ML-r²SCAN with HSE06 band edges gives Bi substituting for Se (BiSe) in AlLa<sub>2</sub>Se<sub>5</sub> (P2<sub>1</sub>/c) (growth conditions most conducive to defect formation) (remark: further charges may be stable) a defect formation energy at mid-gap of 1.51 eV.

an ML model of the study of a defect (r²SCAN+rVV10, against HSE06's band edges) predicts that Tl substituting for Mg (TlMg) in Hg<sub>2</sub>MgS<sub>3</sub> (Imm2) (remark: further charges may be stable) has an E<sub>form</sub> (mid-gap Fermi level, growth conditions favoring the defect) of -0.21 eV.

ML-r²SCAN with HSE06 band edges gives Ca vacancy in CaSiO3 (I41/a) (in the growth that favours it most) (remark: further charges may be stable) a defect formation energy at mid-gap of 1.16 eV.

ML-r²SCAN with HSE06 band edges gives Ca substituting for Li (CaLi) in Zn<sub>2</sub>Li<sub>3</sub>SbO<sub>6</sub> (C2/m) (growth conditions most conducive to defect formation) (remark: further charges may be stable) a defect formation energy at mid-gap of 0.22 eV.

ML-r²SCAN with HSE06 band edges predicts that interstitial Rb in C4H3Cl4O4Rb (P-1) (in the growth that favours it most) (remark: further charges may be stable) has a defect formation energy at mid-gap of 2.31 eV.

an ML model of the study of a defect (r²SCAN, against HSE06's band edges) gives Mg substituting for Zn (MgZn) in Zn<sub>2</sub>PN<sub>3</sub> (Cmc2<sub>1</sub>) (remark: further charges may be stable) an E<sub>form</sub> (mid-gap Fermi level, growth conditions favoring the defect) of 0.25 eV.

ML-r²SCAN with HSE06 band edges predicts that Tb on Ca's site in Ca3TeO6 (P21/c) (in the growth that favours it most) (remark: further charges may be stable) has a defect formation energy at mid-gap of -0.13 eV.

ML-r²SCAN with HSE06 band edges predicts that Cl substituting for O (ClO) in orthorhombic Bi<sub>2</sub>SiO<sub>5</sub> (Cmc2<sub>1</sub>) (growth conditions most conducive to defect formation) (remark: further charges may be stable) has a defect formation energy at mid-gap of 2.31 eV.

ML-r²SCAN with HSE06 band edges predicts that a H interstitial (H<sub>i</sub>) in ScLaO<sub>3</sub> (Ibca) (growth conditions most conducive to defect formation) (remark: further charges may be stable) has a defect formation energy at mid-gap of 0.68 eV.

ML-r²SCAN+rVV10 with HSE06 band edges predicts that As vacancy in RbK2As (Pm-3m) (in the growth that favours it most) (remark: further charges may be stable) has a defect formation energy at mid-gap of 0.50 eV.

ML-r²SCAN with HSE06 band edges predicts that Be on B's site in BiB2O4F (P32) (in the growth that favours it most) (remark: further charges may be stable) has a defect formation energy at mid-gap of -0.23 eV.

an ML model of the study of a defect (r²SCAN, against HSE06's band edges) gives a H interstitial (H<sub>i</sub>) in ZnSe (F-43m) (remark: further charges may be stable) an E<sub>form</sub> (mid-gap Fermi level, growth conditions favoring the defect) of 2.09 eV.

ML-r²SCAN with HSE06 band edges predicts that the S vacancy (VS) in BaS (Fm-3m) (growth conditions most conducive to defect formation) (remark: further charges may be stable) has a defect formation energy at mid-gap of -1.26 eV.

an ML model of the study of a defect (r²SCAN, against HSE06's band edges, with one trapped carrier's self-interaction removed) predicts that Mg substituting for Ga (MgGa) in NbGaO<sub>4</sub> (C2/m) (remark: further charges may be stable) has an E<sub>form</sub> (mid-gap Fermi level, growth conditions favoring the defect) of 0.69 eV.

ML-r²SCAN with HSE06 band edges predicts that a Sr-on-Ca antisite defect (SrCa) in SrCaSi (Pnma) (growth conditions most conducive to defect formation) (remark: further charges may be stable) has a defect formation energy at mid-gap of 0.05 eV.

ML-r²SCAN with HSE06 band edges predicts that Sc on Ag's site in Ag3AuSe2 (I4132) (in the growth that favours it most) (remark: further charges may be stable) has a defect formation energy at mid-gap of 1.17 eV.

an ML model of the study of a defect (r²SCAN, against HSE06's band edges) gives In substituting for Zr (InZr) in PaZrN<sub>3</sub> (Pnma) (remark: further charges may be stable) an E<sub>form</sub> (mid-gap Fermi level, growth conditions favoring the defect) of 2.35 eV.

ML-r²SCAN with HSE06 band edges gives Mn on Cd's site in BaCd3S4 (P2/c) (in the growth that favours it most) (remark: further charges may be stable) a defect formation energy at mid-gap of -0.02 eV.

ML-r²SCAN with HSE06 band edges gives N on O's site in Hf3TiO8 (P-1) (in the growth that favours it most) (remark: further charges may be stable) a defect formation energy at mid-gap of 1.92 eV.

an ML model of the study of a defect (r²SCAN+rVV10, against HSE06's band edges) gives interstitial H in HgBeTe2 (Pna21) (remark: further charges may be stable) an E<sub>form</sub> (mid-gap Fermi level, growth conditions favoring the defect) of 1.81 eV.

an ML model of the study of a defect (r²SCAN+rVV10, against HSE06's band edges, with one trapped carrier's self-interaction removed) gives Cr on V's site in Ag2V2Te3 (P63/mmc) (remark: further charges may be stable) an E<sub>form</sub> (mid-gap Fermi level, growth conditions favoring the defect) of 0.38 eV.

ML-r²SCAN with HSE06 band edges predicts that Pt substituting for Zr (PtZr) in ZrBaO<sub>3</sub> (I4/mcm) (growth conditions most conducive to defect formation) (remark: further charges may be stable) has a defect formation energy at mid-gap of 0.89 eV.

ML-r²SCAN with HSE06 band edges gives N substituting for O (NO) in TiLu<sub>2</sub>O<sub>5</sub> (Pnma) (growth conditions most conducive to defect formation) (remark: further charges may be stable) a defect formation energy at mid-gap of 1.65 eV.

ML-r²SCAN with HSE06 band edges gives the O vacancy (VO) in Fe<sub>5</sub>Ta<sub>3</sub>Sc<sub>6</sub>Li<sub>12</sub>O<sub>30</sub> (P-6m2) (growth conditions most conducive to defect formation) (remark: further charges may be stable) a defect formation energy at mid-gap of 0.50 eV.